# Output of a DFT surrogate (not calculations)

| Formula | Symmetry | System | Functional | Remark | Result |
|---|---|---|---|---|---|
| Er₂NiPd₄Si₃ | P4̄m2, No. 115 | - | ML-r2SCAN | - | formation energy from the elements -0.84 eV/atom |
| Ir₂Mn₆S₉ | P3̄1m, No. 162 | (21̄1̄1) surface | ML-r2SCAN | - | E_surf 0.63 J m-2 |
| amorphous S14As11Ge11Se64 | - | - | ML-r²SCAN+D3 | a learned potential made the glass | estimated Eg excluding tail states 1.82 eV |
| single-layer GeSe/Ga(010) interface | - | - | ML-r²SCAN+rVV10 | - | Wad (unrelaxed) 1.20 J m-2 |